Machine-learning estimates, not calculations

* InP, complex formed by the vanadium interstitial and a substitutional Nb impurity at the In site: ML-predicted HSE06 E_bind ((Nb_{In}–vanadium_{i})[2+] from Nb_{In}[+] + vanadium_{i}[+], energy released on pairing) 0.34 eV
* β-Ga2O3, Mo on Ga's site next to Sn on Ga's site: ML-estimated HSE06 E_B (neutral) -0.03 eV